Output of a DFT surrogate.

crystal  theory  remark  estimated Tauc gap [eV]
amorphous Al$_{0.44}$Y$_{0.39}$La$_{0.17}$O$_x$N$_y$ (N/(N+O) = 0.33)  ML-r2SCAN with HSE06's shift  a learned potential made the glass; this method failed a lab check  3.79
amorphous Si$_{0.75}$B$_{0.25}$O$_x$N$_y$ (N/(N+O) = 0.3)  ML-r2SCAN with HSE06's shift  a learned potential made the glass; this method failed a lab check  5.49
amorphous Ge$_{0.66}$Zr$_{0.19}$Ta$_{0.1}$Bi$_{0.05}$O$_{2.025}$  ML-r2SCAN with HSE06's shift  a learned potential made the glass; this method failed a lab check  4.97
amorphous Hf$_{0.72}$Y$_{0.28}$O$_x$N$_y$ (N/(N+O) = 0.5)  ML-r2SCAN with HSE06's shift  a learned potential made the glass; this method failed a lab check  3.22
amorphous Si45Hf28Al27 oxynitride with 50% N  ML-r2SCAN with HSE06's shift  a learned potential made the glass; this method failed a lab check  4.10
amorphous Si$_{0.65}$B$_{0.23}$Al$_{0.12}$O$_x$N$_y$ (N/(N+O) = 0.6)  ML-r2SCAN with HSE06's shift  a learned potential made the glass; this method failed a lab check  4.90
amorphous Si63Sr15P14Ge8 oxide  ML-r2SCAN with HSE06's shift  a learned potential made the glass; this method failed a lab check  6.26
amorphous Ta$_{0.8}$Hf$_{0.2}$O$_{2.4}$  ML-r2SCAN with HSE06's shift  a learned potential made the glass; this method failed a lab check  4.71
amorphous In13Se62Te25  ML-r2SCAN with HSE06's shift  a learned potential made the glass; this method failed a lab check  0.89
amorphous In$_{29}$S$_{18}$Se$_{53}$  ML-r2SCAN with HSE06's shift  a learned potential made the glass; this method failed a lab check  1.43
amorphous Ge$_6$S$_{53}$Sb$_{34}$Se$_7$  ML-r2SCAN with HSE06's shift  a learned potential made the glass; this method failed a lab check  1.85
amorphous Si$_{0.58}$Zr$_{0.2}$Ti$_{0.12}$Al$_{0.1}$O$_{1.95}$  ML-r2SCAN with HSE06's shift  a learned potential made the glass; this method failed a lab check  4.73
amorphous Si$_{0.61}$Ta$_{0.39}$O$_{2.195}$  ML-r2SCAN with HSE06's shift  a learned potential made the glass; this method failed a lab check  5.22
amorphous Ti$_{0.57}$Lu$_{0.34}$Al$_{0.09}$O$_{1.785}$  ML-r2SCAN with HSE06's shift  a learned potential made the glass; this method failed a lab check  4.25
amorphous Al62Hf38 oxynitride with 22% N  ML-r2SCAN with HSE06's shift  a learned potential made the glass; this method failed a lab check  4.38
amorphous Zn$_{0.46}$Si$_{0.31}$In$_{0.23}$O$_{1.425}$  ML-r2SCAN with HSE06's shift  a learned potential made the glass; this method failed a lab check  3.15